Machine-learning estimates, not calculations

Within ML-r2SCAN+rVV10, BaNb4O6 (001) with a SrNbO3 (010) overlayer is found to have an ideal work of separation of 2.9 J m-2. Within ML-r2SCAN+rVV10, Pnma YF3(010) on I-42m Cu2HgGeS4(110) is found to have an ideal work of separation of 0.3 J m-2. Within ML-r2SCAN+rVV10, Pd7Se4 (110) with a Ru4Si3 (001) overlayer is found to have an ideal work of separation of 3.3 J m-2. Within ML-r2SCAN+rVV10, LaLuO3 (001) with a CuS2 (110) overlayer (remark: this method failed a lab check: work of separation) is found to have an ideal work of separation of 1.5 J m-2. PbF2 (110) with a LiTa3O8 (110) overlayer was studied in ML-r2SCAN+rVV10, where its ideal work of separation equals 0.2 J m-2. Within ML-r2SCAN+rVV10, VFeSb (100) with an AuBr (001) overlayer is found to have an ideal work of separation of 1.3 J m-2. Within ML-r2SCAN+rVV10, I4/mmm WSi2(001) on Pm-3m TlCl(110) (remark: this method failed a lab check: work of separation) is found to have an ideal work of separation of 0.7 J m-2. a film of Li (110) on YB2 (10−11) was studied in ML-r2SCAN+rVV10 (remark: this method has passed no lab check, and failed one on pairs that react), where its ideal work of separation equals 1.7 J m-2.